# Properties predicted by machine learning (not simulated directly)

| Formula | Theory | Shortest nearest-neighbor distance across the interface [Å] |
|---|---|---|
| InI(010)/Cu2GeSe3(010) interface | ML-r2SCAN+rVV10 | 2.76 |
| Fd-3m MgSc2S4(100) on Im-3m Ta(100) | ML-r2SCAN+rVV10 | 2.44 |
| NdSe(100)/Th(111) interface | ML-r2SCAN+rVV10 | 3.06 |
| CaF2(111)/CdTe(110) interface | ML-r2SCAN+rVV10 | 2.36 |